compound & symmetry & functional & limiting efficiency of a 0.5-micrometre-thick solar cell based on the direct absorption spectrum [%] \\
\hline
AlMoO4F & P4/nmm & ML-r2SCAN shifted to the HSE06 gap & 0 \\
TlCeP2S6 & #14 & ML-r2SCAN shifted to the HSE06 gap & 1 \\
La3MgBiTe7 & #2 & ML-r2SCAN+rVV10 shifted to the HSE06 gap & 22 \\
MgLiP & #62 & ML-r2SCAN shifted to the HSE06 gap & 4 \\
NaBi2Cl7 & #2 & ML-r2SCAN+rVV10 shifted to the HSE06 gap & 0 \\
CaHf6O12 & #12 & ML-r2SCAN+U shifted to the HSE06 gap & 24 \\
C14H14S2 & #4 & ML-r2SCAN+rVV10 shifted to the HSE06 gap & 0 \\
Na2MgMnBr6 & R3 & ML-r2SCAN+U shifted to the HSE06 gap & 0 \\